compound & space group & case & method & result \\
\hline
yttrium iron scandium oxide YFeSc2O6 & Pna2_1 & - & ML-r2SCAN+U and HSE06 & electronic polarisability 14.5 Å³ per formula unit \\
calcium selenogallate & P-1 & at 300 K & ML-r2SCAN & tunnelling percent of conductivity 10.9 \\
yttrium copper boride YCu4B & P6/mmm & - & ML-r2SCAN & unscreened plasma energy of free electrons 5.23 eV \\
PdPt3Au2 intermetallic & P6_3/mmc & - & ML-r2SCAN & plasmonic quality −ε1/ε2 at 633 nm 0.82 \\